These calculated values have been blurred a little, so none is exact.

With the approximate r2SCAN functional, the dopant segregation energy (interface minus Si bulk) for C in place of Ge or Si at the interface of Si on Si0.75Ge0.25(001) (0.41×10¹⁴ per cm²) (remark: the alloy is an ordered stand-in) works out to about -0.02 eV.
The approximate r2SCAN data give the charge-state transition level (2+/4+) referenced to the VBM for a nearest-neighbor $\mathrm{N_{O}}$–$\mathrm{N_{O}}$ pair in anatase titanium dioxide (I4$_1$/amd, No. 141) (remark: a level of N_O–N_O may be missing) as about 1.53 eV.
The E(Si site, 2nd atomic layer of Si) − E(main interface site) obtained with approximate HSE06 for nitrogen occupying Ge or Si lattice sites at the interface of germanium on (001)-oriented silicon (incorporated dose: 1.69x10^14 at/cm2) (remark: another sort of site lies lower) is about 0.00 eV.
Result for Pm-3m Sc3InN(100) on Fddd Ag2SeO4(001) (remark: this method failed a lab check: a barrier's change between two metals on one substrate), approximate r2SCAN+rVV10 with HSE06 band edges level, E$_F$ − E$_v$ at the interface: 1.40 eV.
For the energy to transfer the dopant from the AlAs interior to the interface of the Sn-on-Al or Sn-on-Ga substitutional defect at the interface of AlAs on (001) GaAs (incorporated dose: 1.56x10^14 at/cm2), approximate HSE06 yields 0.1 eV.
Note that the approximate HSE06 pair binding energy (isolated defects minus complex) for neutral defects for a vacancy of O next to a vacancy of Si in HfSiO4 (I41/amd) (remark: v_O–v_Si can rearrange into a lower defect; v_Si(0) can rearrange into a lower defect; v_Si can rearrange into a lower defect) is 6.3 eV.
